Output of a DFT surrogate for possibly hypothetical materials (not simulated directly).

* PbHfCl6 [P-31c]: ML-r²SCAN+rVV10 shifted to the HSE06 gap direct optical absorption coefficient α at λ = 589 nm 0.0 per μm
* Rb6Ba4Ca2Cl9F9 [Cc]: ML-r²SCAN shifted to the HSE06 gap direct optical absorption coefficient α at λ = 589 nm 0.0 per μm
* Ac(NO3)3 [P21/c]: ML-r²SCAN+rVV10 shifted to the HSE06 gap direct optical absorption coefficient α at λ = 589 nm 0.0 per μm
* H8C11BrN3 [C2]: ML-r²SCAN+rVV10 shifted to the HSE06 gap direct optical absorption coefficient α at λ = 589 nm 0.0 per μm
* SmCuS2 [P21/c]: ML-r²SCAN+rVV10 shifted to the HSE06 gap direct optical absorption coefficient α at λ = 589 nm 0.7 per μm
* Mg2CoY3S8 [R-3m]: ML-r²SCAN shifted to the HSE06 gap direct optical absorption coefficient α at λ = 589 nm 0.3 per μm
* CaAg2SnS4 [I222]: ML-r²SCAN+rVV10 shifted to the HSE06 gap direct optical absorption coefficient α at λ = 589 nm 0.3 per μm
* SrCuAs2O7 [P-1]: ML-r²SCAN shifted to the HSE06 gap direct optical absorption coefficient α at λ = 589 nm 0.0 per μm